Surrogate-model predictions

| formula | system | functional | remark | result |
|---|---|---|---|---|
| monoclinic HfO2 | Be on Hf's site next to Y on Hf's site | estimated HSE06 | shallow levels aren't counted | transition level above valence band (-1/-3) 1.92 eV |
| 4H-SiC | O on Si's site next to Sn on C's site | surrogate HSE06 | shallow levels aren't counted | transition level for -1/-2 relative to the VBM 2.93 eV |